# Machine-learning estimates for real and hypothetical materials

Task: estimate the ML-r2SCAN on a learned potential's paths result for diffusion of interstitial Mg in Mg₂SiSe₃ (space group Cc) (ion charge: 1, path: the easiest).
Answer: migration barrier 0.52 eV

Task: estimate the ML-RPBE result for the (012) surface of Au2VSb (space group Pmmn).
Answer: CO adsorption energy (RPBE) -0.71 eV

Q: What does ML-r2SCAN+rVV10 with HSE06 band edges give for a Dy(101̄0) contact to BaCu₂O₂(001) (remark: this method failed a lab check; 4f levels left out)?
A: The n-type Schottky barrier is 0.25 eV.

Task: estimate the ML-HSE06+SOC result for In0.125Ga0.875As/GaAs0.6875P0.3125 on In0.25Al0.75P(110) (remark: this method failed a lab check).
Answer: band offset VBM(first layer) − VBM(second layer) 0.30 eV

Q: What does ML-r²SCAN give for a neutral vacancy on the O sublattice in yttrium molybdate (Y₂Mo₃O₁₂) (space group Pbcn) (O-rich limit)?
A: The energy of formation is 5.42 eV.

Task: estimate the ML-r2SCAN+rVV10 result for KLi2(OH)3 (space group P21/m).
Answer: electron effective mass 0.55 m₀

Task: estimate the ML-r²SCAN result for Mg4PdAu3 (space group R-3m).
Answer: incompressibility 95 GPa

Q: What does an ML model of a learned potential give for amorphous As8Al9S83?
A: The density (d) is 2.19 g/cm3.

Q: What does ML-HSE06, on the structure from r2SCAN+rVV10 give for CdGaSbS (space group P3)?
A: The optical dielectric constant ε_∞ calculated with HSE06 is 8.9.

Q: What does ML-r2SCAN+rVV10 give for amorphous As30Sb17Ge10Se43 (remark: a learned potential made the glass)?
A: The mass per unit volume is 4.83 g/cm3.

Task: estimate the ML-r2SCAN+rVV10 result for Sc8Au2I3Br3O10 (space group P-1) (temperature: 300).
Answer: lattice contribution to the thermal conductivity at 300 K (directional average, single isotope per element, r2SCAN + BTE) 2.37 W m-1 K-1

Task: estimate the ML-r2SCAN+rVV10 result for ordered CrSn₀.₅Ge₀.₅Te₄ (space group P6₃/mmc).
Answer: incompressibility 32.9 GPa

Task: estimate the ML-r2SCAN+rVV10 with HSE06 band edges result for monolayer PdSe2 on TiSe2 (remark: this method failed a lab check).
Answer: n-type Schottky barrier 1.61 eV

Q: What does ML-r²SCAN give for Zn₃BN₃ (space group P31c)?
A: The modulus of elasticity in shear is 48.4 GPa.

Task: estimate the ML-r²SCAN result for Sc₂MgSi₂O₈(101) (space group Cmce).
Answer: surface formation energy 1.29 J m-2

Task: estimate the ML-r2SCAN+rVV10 result for a-PbWNbBiOx (Pb:W:Nb:Bi = 52:20:14:14) (remark: a learned potential made the glass).
Answer: modulus of elasticity in tension 34.2 GPa

Task: estimate the ML-r2SCAN+rVV10 with HSE06 band edges result for single-layer PbI₂/TaN(110) (remark: this method failed a lab check).
Answer: n-type Schottky barrier 1.04 eV

Task: estimate the ML-r2SCAN+rVV10 result for a-Ge–As–Se (25 at.% Ge, 46 at.% As and 29 at.% Se) (remark: a learned potential made the glass).
Answer: modulus of elasticity in tension 28.6 GPa

Task: estimate the ML-r2SCAN+rVV10 result for BiTi₂TeS (space group R3m).
Answer: incompressibility 52 GPa

Q: What does ML-r²SCAN give for an amorphous SiO₂/HfO₂ stack with a layer of cerium oxide at a cation areal density of 3.6×10¹⁴ cm⁻² (remark: a learned potential made the glass; this method failed a lab check; the HfO2 is largely crystalline)?
A: The ΔVt is -0.486 V.

Task: estimate the ML-r2SCAN+rVV10 with HSE06 band edges result for O on P's site in SrPTe3 (space group P21/c) (in the growth that favours it most) (remark: further charges may be stable).
Answer: E_form (E_F at midgap) 2.52 eV

Q: What does ML-HSE06+SOC give for the Ga₀.₆₂₅In₀.₃₇₅As–Al₀.₇₅Ga₀.₂₅As₀.₈₁₂₅P₀.₁₈₇₅ heterointerface, coherently strained to (001)-oriented InP (remark: this method failed a lab check)?
A: The band offset VBM(first layer) − VBM(second layer) is 0.32 eV.

Task: estimate the ML-r2SCAN+rVV10 result for P-3m1 PdTe2(0001) on Fm-3m ZrO2(111) (remark: this method failed a lab check).
Answer: work of separation (WoS) 0.38 J m-2

Task: estimate the ML-r²SCAN result for GdCeO₂S (space group P3m1).
Answer: electron effective mass 2.60 m₀